Rough figures, taken from calculations and perturbed at random.

For the electron injection barrier of the Mg/AlN(10-10) interface (remark: this method failed its lab check), approximate r2SCAN with HSE06 band edges yields 2.75 eV.
For the WP2(010) [Cmc2_1]/BiTaO4(110) [Pnna] interface (remark: this method failed a lab check: a barrier's change between two metals on one substrate), the electron injection barrier expected from approximate r2SCAN+rVV10 with HSE06 band edges is about 1.04 eV.
Estimated electron injection barrier for the ZrZn/4H-SiC(0001) interface (remark: this method failed its lab check) (approximate r2SCAN with HSE06 band edges): 1.3 eV.
Next is the Mo3S4/AlN(000-1) interface (remark: this method failed its lab check), where approximate r2SCAN with HSE06 band edges puts the electron injection barrier at about 2.79 eV.
We report the approximate r2SCAN with HSE06 band edges electron injection barrier for the Ta2Si/Si(111) interface, with interfacial N (remark: this method failed its lab check) as 0.3 eV.
This section concerns Cr(110) on Sr-ended SrZrO3(010) (orthorhombic perovskite structure), whose electron injection barrier in approximate r2SCAN+rVV10 with HSE06 band edges is about 1.79 eV.
Next is the Zn/CdZnTe2(001) interface (remark: this method failed a lab check: a barrier's change between two contacts on one III–V crystal; this method failed a lab check: a barrier's change between two nitrides or other such compounds on Si or Ge), where approximate r2SCAN with HSE06 band edges puts the electron injection barrier at about 0.00 eV.
For a film of Au(001) on NaF(001), approximate r2SCAN+rVV10 with HSE06 band edges gives the electron injection barrier as about 4.6 eV.
Approximate r2SCAN with HSE06 band edges | the Yb3Ge5/4H-SiC(0001) interface (remark: this method failed its lab check) | electron injection barrier | about 0.63 eV
We consider PtSi on Si(111), with segregated Ag (remark: this method failed its lab check), for which the approximate r2SCAN with HSE06 band edges electron injection barrier is 0.2 eV.
With exchange and correlation described by approximate r2SCAN+rVV10 with HSE06 band edges, the electron injection barrier for the LaMg(100) [Pm-3m]/InGaSb2(001) [P-4m2] [zincblende (100)] interface (remark: this method failed a lab check: a barrier's change between two metals on one substrate) is about 0.23 eV.
Result for a film of In(101) on Mg-terminated KMgF3(001), approximate r2SCAN+rVV10 with HSE06 band edges level, electron injection barrier: about 3.91 eV.
As for the V3Sb(111) [Pm-3n]/Nd2O2S(0001) [P-3m1] interface (remark: this method failed a lab check: a barrier's change between two metals on one substrate; 4f levels left out), the electron injection barrier with approximate r2SCAN+rVV10 with HSE06 band edges comes out at 1.0 eV.
